A machine-learned model estimated all of the following values to approximate the stated functional; they are not calculations or measurements. Some random noise has been added.

For a C-on-Si substitution paired with a F-on-Si substitution in zinc-blende SiGe (ordered alloy), ML-HSE gives the binding energy (positive if they attract) (between neutral defects) as about 0.4 eV.
When the defect in germanium made by adding an interstitial niobium atom to a vacant site bordered by two Sb in substitutional positions is treated with ML-HSE, the sequential binding energy (energy with which the preformed neutral cluster holds one further neutral interstitial) is about 2.35 eV.
The ML-HSE data give the pairing energy (neutral pair from neutral constituents, energy released on pairing) for the Ca–Cr complex (Ca$_{\mathrm{Ge}}$–Cr$_{\mathrm{Si}}$) in zinc-blende SiGe (chemically ordered alloy) as 1.76 eV.
In ML-HSE, the binding energy of the complex (neutral defects, energy cost of separating the pair) associated with substitutional Zn complexed with an interstitial B atom (Zn_{Ge}–Bᵢ) in diamond-cubic Ge (Fd-3m) is about 1.55 eV.
For a system consisting of an extra niobium atom between lattice sites bound to a single Be2V defect in germanium (Ge), the ML-HSE attachment energy (one extra neutral interstitial joining a neutral cluster, positive if bound) is 3.0 eV.
Using ML-HSE, we find that the binding energy (positive if they attract) (between neutral defects) for C on Si's site next to Pd on Si's site in diamond cubic Si (Fd-3m) is 0.3 eV.
For the total vacancy-dopant binding energy of the vacancy-centred Si2Sn2V cluster in germanium (Ge) (remark: all defects neutral), ML-HSE yields 1.4 eV.
Next is the complex formed by a substitutional Li impurity at the Si site and a substitutional La impurity at the Si site in zinc-blende SiGe (F-43m, alloy with ordered site occupancy), where ML-HSE puts the binding energy of the complex (positive = bound) for neutral pair from neutral constituents at 1.71 eV.
If you need the binding energy (positive if they attract) (between neutral defects) for a defect pair of a cobalt-for-silicon substitution and a ruthenium-for-silicon substitution in zinc-blende SiGe (ordered arrangement of the alloy atoms), ML-HSE gives about 0.14 eV.
Entry for Ag on Ge's site next to interstitial F in diamond-cubic Ge (Fd-3m): ML-HSE E<sub>b</sub> (> 0 is attractive) for neutral pair from neutral constituents = 0.6 eV.
Modelling the aluminum–hydrogen complex (Al_Si–H_Ge) in zinc-blende Si0.5Ge0.5 (chemically ordered alloy) with ML-HSE, one finds that the binding energy of the complex for neutral defects (positive = bound) is 1.3 eV.
